This document contains no calculations or measurements, only machine-learned estimates of what each named method would give. Some random noise has been added.

Applied to the Rh(111)-on-O-ended delafossite-type PtCoO2(0001) interface carrying S at 14.6 atoms per nm² (remark: this method has passed no lab check, and failed one on pairs that react), estimated r2SCAN+rVV10 gives the relaxed adhesion energy (work per area to split the interface, minimized over which surface keeps the impurity) as 0.7 J/m2.
If you need the relaxed work of separation (cost per unit area of detaching the film, with the impurity on the more favourable face) for the Ir(111)/polar orthorhombic hafnia-type HfO2(110) interface with 12.3 atoms/nm² of Cl (remark: not checked against measurements), estimated r2SCAN gives about 1.0 J/m2.
As for Rh(001)/spinel-type ZnGa2O4(001) with 8.7 atoms of N per square nanometre between film and substrate (remark: not checked against measurements), the relaxed separation work with estimated r2SCAN comes out at 0.46 J/m².
Going by estimated r2SCAN+rVV10, the interfacial work of separation (both surfaces relaxed, impurity retained by the one that binds it more strongly) for Ta(110)/TiAl-ended Ti3AlN(001) (antiperovskite structure) with B at a coverage of 0.56 ML between film and substrate (remark: this method has passed no lab check, and failed one on pairs that react) should be 5.0 J/m².
We report the estimated HSE06 pair binding energy for a complex of the N interstitial and a substitutional As atom at nearest-neighbour separation in germanium (remark: all defects neutral) as 1.3 eV.
Within the estimated HSE06 approximation, the binding energy (energy released when two neutral defects form a neutral pair) for a defect pair in GaP (F-43m) with one Ta atom in place of a host Ga atom next to the P monovacancy takes the value 1.5 eV.
Method: estimated HSE06; property: pair binding energy (neutral charge states, negative if unbound); structure: one Hf atom in an interstitial position directly beside one Br atom in place of a host O atom in Hf0.5Zr0.5O2 in hafnia's polar orthorhombic form, with Hf and Zr in alternate (001) planes; value: about -1.12 eV.
